Machine-learning estimates, not calculations

| formula | symmetry | system | method | remark | result |
|---|---|---|---|---|---|
| ferroelectric orthorhombic HfO2 | - | N_{O}–Sc_{Hf} pair | ML-DFT-HSE06 | shallow levels aren't counted | (+/2+) thermodynamic transition level above the valence band edge 1.9 eV |
| wurtzite AlN | P6_3mc | Nb_{Al}–Si_{N} pair | ML-estimated DFT-HSE06 | shallow levels aren't counted | (4+/5+) thermodynamic transition level above the valence band edge 0.16 eV |
| hexagonal La2O3 | - | F_{O}–Nb_{La} pair | ML-predicted DFT-HSE06 | shallow levels aren't counted | (2-/-) thermodynamic transition level above the valence band edge 4.99 eV |
| HfSiO4 | I41/amd | La on Si's site next to Sb on Hf's site | ML-estimated DFT-HSE06 | shallow levels aren't counted | (+/2+) thermodynamic transition level above the valence band edge 0.64 eV |
| monoclinic ZrO2 | P21/c | vacancy of Zr next to interstitial Na | ML-estimated DFT-HSE06 | shallow levels aren't counted | (3-/-) thermodynamic transition level above the valence band edge 1.77 eV |
| 2H-MoS2 | P6_3/mmc | Na_{Mo}–C_{i} pair | ML-estimated DFT-HSE06 | shallow levels aren't counted | (-/0) thermodynamic transition level above the valence band edge 0.4 eV |
| diamond cubic Si | - | Fe_{i}–Si_{i} pair | ML-estimated DFT-HSE06 | shallow levels aren't counted | (0/+) thermodynamic transition level above the valence band edge 0.44 eV |
| MgO | Fm-3m | As on Mg's site next to N on O's site | surrogate DFT-HSE06 | shallow levels aren't counted | (+/2+) thermodynamic transition level above the valence band edge 2.6 eV |